Surrogate-model predictions for real and hypothetical materials (not first-principles results).

* ScAs(100) (Fm$\bar{3}$m)/NbFeSb(100) (F$\bar{4}$3m): ML-r2SCAN+rVV10 with HSE06 band edges (remark: this method failed a lab check) Φ$_{Bn}$ 0.6 eV
* TiN(100) (Fm$\bar{3}$m)/NdS$_2$(100) (P2$_1$/c): ML-r2SCAN+rVV10 with HSE06 band edges (remark: this method failed a lab check; 4f levels left out) Φ$_{Bn}$ -0.4 eV